compound; space group; system; functional; remark; result
Ga3 O8 Pu1 Y2 Zr1; C2/m, #12; -; ML-hybrid DFT (HSE06); -; estimated bandgap energy 1.36 eV
BaZn2V2O8; P-3; -; ML-hybrid DFT (HSE06); -; estimated bandgap energy 5.22 eV
Na3Tl(TeO3)2; P-3; -; ML-DFT (r2SCAN); -; bulk modulus B0 32.0 GPa
Ag2Pd3Te8; C2/m; (11-2) surface; ML-r2SCAN+rVV10; -; WF 4.96 eV
Ba0.5Sr0.5TiO3/LaScO3 on SrSnO3(001); -; -; an ML model of a dielectric-dependent hybrid with spin–orbit coupling; this method failed a lab check; conduction band step from Ba0.5Sr0.5TiO3 to LaScO3 2.63 eV
Hf4 Se1; I-42d, #122; -; ML-DFT (r2SCAN); -; bulk modulus B0 117 GPa
In3HfF7; P1; -; ML-r2SCAN+rVV10; -; conduction-band effective mass 0.69 m_0
TaGe2 on GaP(001); -; -; ML-DFT (r2SCAN); -; interface energy E_int 1.18 J m-2
MnSi (manganese monosilicide); R-3m, #166; -; ML-DFT (r2SCAN); -; ħω_p 3.12 eV
spinel MnRh2O4; -; -; ML-r2SCAN+U; -; modulus of rigidity 51 GPa
amorphous germanium-tellurium-selenium (40 at.% Ge, 17 at.% Te and 43 at.% Se); -; -; ML-DFT (r2SCAN); a learned potential made the glass; static relative permittivity εr 15.6
Ba2SiO4 (barium orthosilicate); P2_1/c, #14; (010) facet, from the bulk band edges; ML-hybrid DFT (HSE06); -; valence band maximum below the vacuum level 5.01 eV
Ga1 In3 N8 Si3; I-42m, #121; -; ML-hybrid DFT (HSE06); -; estimated bandgap energy 2.72 eV
As3 S4 W2; P312, #149; interstitial H (H_{i}); an ML model of the study of a defect (r2SCAN+rVV10, against HSE06's band edges); further charges may be stable; E_form (mid-gap Fermi level, growth conditions favoring the defect) 1.76 eV
amorphous Si38.06Zr0.78O28.13N33.03; -; -; ML-r2SCAN+rVV10; a learned potential made the glass; energy of formation -1.84 eV/atom
amorphous Sr27.4Si13.2Ti3.5O45.8N10.1; -; -; ML-DFT (r2SCAN); a learned potential made the glass; ΔEf -2.82 eV/atom
Ga1 Mn3 Nb2; P6_3/mmc, #194; -; ML-DFT (r2SCAN); -; ΔHf -0.19 eV/atom
H4 La2 S1 (0001); R-3m, #166; -; ML-DFT (r2SCAN); -; valence band maximum below the vacuum level 5.30 eV
Lu2Ge2B2Rh2O13; P2/c; -; ML-r2SCANh; without LO-TO splitting; top zone-centre optical mode 1096 cm^-1
Cu2Ag2Hg3P14; P-1; (100) surface; ML-DFT (r2SCAN); -; surface energy 0.50 J m-2
AlGaAs (50% Al)/In0.4375Al0.5625As0.375P0.625 heterojunction, (110) orientation, at the in-plane lattice constant of In0.625Al0.375P; -; -; ML-HSE06 with spin–orbit coupling; this method failed a lab check; conduction band step from Al0.5Ga0.5As to In0.4375Al0.5625As0.375P0.625 -0.09 eV
Al1 V3 Zr8; P3m1, #156; -; ML-DFT (r2SCAN); -; modulus of rigidity 37.6 GPa
Ti3Al(10-10) (P6_3/mmc)/GaN(100) (F-43m) interface; -; -; ML-r2SCAN+rVV10 with HSE06 band edges; this method failed a lab check; n-type Schottky barrier height 0.73 eV
Al1 Pd3 Zr2 (10-10); P6_3/mmc, #194; -; ML-r2SCAN+rVV10; -; surface energy 2.05 J m-2
KTaO3(100) (Pm-3m) covered by CdZnTe2(001) (P-4m2) [zincblende (100)]; -; -; ML-r2SCAN+rVV10; this method failed a lab check; W_sep 0.52 J m-2
O6 Pt1 Si2; C2/c, #15; -; ML-r2SCAN+rVV10; -; ΔHf -2.13 eV/atom
BaZr0.25Ti0.75O3/LaAl0.5Ga0.5O3 heterojunction, (001) orientation, at the in-plane lattice constant of YScO3; -; -; an ML model of a dielectric-dependent hybrid with spin–orbit coupling; this method failed a lab check; valence band step from LaAl0.5Ga0.5O3 to BaZr0.25Ti0.75O3 -0.04 eV
Cr1 Cu1 Ge1 S4; Imma, #74; -; ML-DFT (r2SCAN); -; conduction-band effective mass 0.47 m_0
Rb2PaMoO6; I4/mmm; (105) surface; ML-DFT (r2SCAN); -; valence band maximum below the vacuum level 3.29 eV
LiScNiSi; F-43m; Sc vacancy; ML-hybrid DFT (HSE06); further charges may be stable; (1+/0) charge transition level above the VBM 0.11 eV
ZrN(100)/ML PtSe2; -; -; ML-r2SCAN+rVV10; -; unrelaxed work of adhesion 1.64 J m-2
Se4 V3; P-4m2, #115; -; ML-DFT (r2SCAN); -; modulus of rigidity 39.0 GPa